Estimates, from a fitted model

# ML-estimated isotropic shear modulus [GPa]; ML-estimated polycrystalline bulk modulus [GPa]; ML-estimated highest optical phonon frequency [cm⁻¹]; ML-estimated Debye temperature [K]
Ni$_{3.04}$Al$_{0.792}$Co$_{0.088}$Ta$_{0.08}$ | 86 191 334 469
Hf$_{0.36}$Ti$_{0.64}$C$_{0.967}$ | 186 238 652 702
Ni$_{4}$B$_{2}$O$_{7}$ | 79 175 1221 623
FeH$_{10}$I$_{5}$N$_{2}$O | 6.6 14.0 2506 164
Sn$_{2}$Cd$_{2}$Be$_{3}$Sb$_{6}$ | 26.4 54 431 231
Ti$_{0.7}$W$_{0.3}$C | 220 288 704 779
CrSc | 38.3 85 244 356
TiMgS$_{3}$ | 35.0 68 394 389
Rb$_{2}$BrF$_{5}$ | 8.7 17.5 509 182
Na$_{2}$Ni$_{1.71}$Co$_{0.29}$TeO$_{6}$ (P6$_{3}$/mcm, No. 193) | 44.0 95 710 424
PtNiMn | 83 178 258 327
Co$_{14}$Fe$_{14}$Cd$_{3}$Er$_{3}$ | 61 139 306 346
Zn$_{2}$La$_{2}$GeBr$_{2}$O$_{6}$ | 33.6 77 808 312
LuGeAu$_{2}$ (Fm-3m, No. 225) | 24.1 122 154 163
Mg$_{2}$Si$_{0.1975}$Ge$_{0.5925}$Sn$_{0.2}$Sb$_{0.01}$ | 43.3 52 281 451
LuPSe4 | 16.3 33.5 446 184
Sm2Hf2O7 | 94 175 768 459
Li0.968Ca0.032Al0.99Mg0.01Si2O6 (C2/c) | 85 144 1116 783
Ru0.97Ni0.03 | 182 317 267 539
Yb$_{0.92}$Ni$_{4}$Sb$_{6.47}$Sn$_{5.53}$ (Im-3, No. 204) | 43.2 86 224 259
Ge$_{2}$As$_{2}$O | 20.9 30.2 618 247
Ge$_{3}$Si$_{2}$O$_{10}$ | 35.9 48.4 1066 443
Zn$_{0.74}$Fe$_{0.18}$Mg$_{0.08}$In$_{0.08}$Al$_{1.91}$O$_{4}$ | 98 208 806 721
NiLi$_{2}$Ge | 36.6 74 454 377